Machine-learning estimates, not calculations

monoclinic HfO2, interstitial Cr complexed with an O-site vacancy; ML-predicted hybrid DFT (HSE06) (remark: shallow levels aren't counted); double donor level (2+/+) above E_v 3.43 eV